Throughout this document, values are a machine-learned model's estimates of what the named functional would produce, not calculations or measurements. Some random noise has been added.

The table lists the estimated HSE06 E_b (neutral pair from neutral constituents, energy cost of separating the pair) for a complex of platinum at a substitutional site and fluorine at a substitutional site in silicon as 2.0 eV.
The estimated r2SCAN number for the relaxed work of separation (impurity left on the energetically preferred surface) of Ag(111) deposited over Cr at 7.3 atoms per nm² on Ni₂Si(210) (remark: not checked against measurements) is about 2.03 J/m^2.
In the estimated r2SCAN description of an interface between Cu and Si(110) containing the N_i defect (remark: an idealized interface), the segregation energy (negative when the best interface site is more stable than a site inside the semiconductor) is about -1.2 eV.
We report the estimated HSE06 pair stabilization energy (energy saved by combining two neutral defects into a neutral complex) for the S monovacancy next to one Ca atom in place of a host Mo atom in 1L-MoS₂ as about 2.5 eV.
Our estimated HSE06 estimate of the binding energy (positive means attraction) for neutral defects for substitutional Se on the S site next to an interstitial F atom in zinc-blende ZnS (No. 216) is 0.7 eV.
The predicted interfacial segregation energy for the Mo₃Ge/Si(110) heterointerface hosting the W_i defect (remark: an idealized interface), using estimated r2SCAN, is -3.3 eV.
Modelling Mg substituting for Si where AuZn meets Si(110) (remark: an idealized interface) with estimated r2SCAN, one finds that the segregation energy (minimum dopant energy over interface sites minus its energy within the semiconductor) is -2.4 eV.
Entry for an interstitial Au atom neighboring an interstitial Zr atom (Au_i–Zr_i) in bixbyite In2O3: estimated HSE06 complex binding energy for neutral pair from neutral constituents (positive means attraction) = about 0.8 eV.
For the Fe interstitial attached to a vacancy decorated with four C on adjacent substitutional sites in diamond cubic Si (Fd-3m) (remark: all defects neutral), the interstitial-to-cluster binding energy at the estimated HSE06 level of theory is 1.5 eV.
Next is Ba on Si's site next to interstitial Sc in zinc-blende SiGe (F-43m, an ordered alloy), where estimated HSE06 puts the association energy (isolated defects minus complex) for neutral defects at 2.9 eV.
The value we adopt for the estimated HSE06 Eb (positive means attraction) for neutral pair from neutral constituents of a pair made of silicon replacing oxygen and carbon replacing indium in cubic indium(III) oxide is 4.1 eV.
The estimated r2SCAN number for the relaxed film-substrate work of separation of Ta(110) deposited over 1/4 ML of P on bixbyite-type In₂O₃(110) (remark: not checked against measurements) is 2.14 J/m^2.
